Machine-learning estimates, not calculations

compound  space group  case  method  remark  result
4H-SiC  -  extra Co atom between lattice sites with one F atom in place of a host C atom as its nearest neighbour  ML-predicted HSE06  -  binding energy (attraction positive) for F_C(+2) + Co_i(+1) → F_C–Co_i(+3) -0.17 eV
silicon  -  phosphorus replacing a silicon atom paired with a Li_i interstitial  ML-estimated HSE06  -  binding energy when E_F lies at the conduction band's bottom -0.01 eV
monoclinic ZrO2  P21/c  C on Zr's site next to Ta on Zr's site  ML-predicted HSE06  shallow levels aren't counted  E(+2/+1) − E_VBM 0.62 eV
monoclinic HfO2  -  substitutional K on the Hf sublattice paired with an O atom at an interstitial site  estimated HSE06  -  binding energy (Fermi level at the host's own trapped hole's level) 0.23 eV
α-Al2O3  -  Be on Al's site next to C on Al's site  ML-estimated HSE06  -  charge-conserving binding energy for Be_Al(+1) + C_Al(+2) → Be_Al–C_Al(+3) 0.58 eV
wurtzite AlN  -  zirconium atom occupying an aluminum site paired with a sodium interstitial  surrogate HSE06  shallow levels aren't counted  transition level above valence band (0/-1) 5.33 eV
α-quartz SiO2  -  interstitial Be atom as a nearest neighbour of Se at a site normally held by O  ML-predicted HSE06  shallow levels aren't counted  ε(+2/0) referenced to the valence band edge 4.77 eV